At the ML-r2SCAN+rVV10 with HSE06 band edges level, Sn(100) on a Si₃N₄(101̄0) (β-silicon nitride type) substrate shows a Schottky barrier Φn of 3.48 eV.
At the ML-r2SCAN+rVV10 with HSE06 band edges level, Cu(111) on a rock salt-structured KBr(001) substrate shows a Schottky barrier Φn of 2.43 eV.
According to ML-r2SCAN+rVV10 with HSE06 band edges, Ru(0001) on a shcherbinaite-structured V₂O₅(001) substrate has a Schottky barrier Φn of 0.48 eV.
At the ML-r2SCAN+rVV10 with HSE06 band edges level, Bi(0001) on a ZrO₂(001) (tetragonal zirconia type) substrate shows a Schottky barrier Φn of 1.27 eV.